Learned estimates of DFT results for real and hypothetical materials.

Calculations on MgIn2ZrO6 (space group R3) with ML-r2SCAN meta-GGA yield a predicted Eg of 3.43 eV. With ML-r2SCAN+rVV10 with HSE06 band edges, we obtain for the HfO2(100) (P42/nmc)/Ag2ZnSnS4(001) (I-42m) heterojunction a ΔEv (HfO2 relative to Ag2ZnSnS4) of -2.14 eV.